Predictions of a model fitted to DFT for real and hypothetical materials (not calculations).

With ML-r²SCAN, we obtain for CrKO4Rb in P21/m a conduction-band effective mass of 10.8 m_0.

Calculations on B9Rb4Se9 in P-1 with ML-r²SCAN yield a conduction-band effective mass of 1.09 m_0.

Calculations on CsO6PoRu in P63 with ML-r²SCAN yield a conduction-band effective mass of 3.8 m_0.

Calculations on BeBr3K in C2/m with ML-r2SCAN+rVV10 yield a conduction-band effective mass of 0.36 m_0.

Calculations on CH5BN2S in Pnma with ML-r²SCAN yield a conduction-band effective mass of 1.73 m_0.

Calculations on NaAlSi3O8 in P-1 with ML-r²SCAN yield a conduction-band effective mass of 0.50 m_0.

With ML-r2SCAN+rVV10, we obtain for F6GeH24N6O2P20 in P-1 a conduction-band effective mass of 4.6 m_0.

Calculations on Gd3UO6Cl3 in Pmma with ML-r²SCAN yield a conduction-band effective mass of 12.3 m_0.

Calculations on H2O5Sr3Y2 in Imm2 with ML-r²SCAN yield a conduction-band effective mass of 1.33 m_0.

With ML-r2SCAN+rVV10, we obtain for Sr3Te8V2 in R-3m a conduction-band effective mass of 1.57 m_0.

With ML-r2SCAN+U, we obtain for CoMoO6Ra2 in Fm-3m a conduction-band effective mass of 2.19 m_0.

With ML-r2SCAN+rVV10, we obtain for AgCsGa2Sn2Te8 in Cm a conduction-band effective mass of 0.41 m_0.

Calculations on GaNa4O4Rb in Pbca with ML-r²SCAN yield a conduction-band effective mass of 0.39 m_0.

Calculations on Ba2Nb2ReAgO11 in P2 with ML-r²SCAN yield a conduction-band effective mass of 4.1 m_0.

With ML-r2SCAN+U, we obtain for AlFeO4Zn in Pmc21 a conduction-band effective mass of 10.4 m_0.

With ML-r2SCAN+rVV10, we obtain for O13S2Tc2 in Cmce a conduction-band effective mass of 9.9 m_0.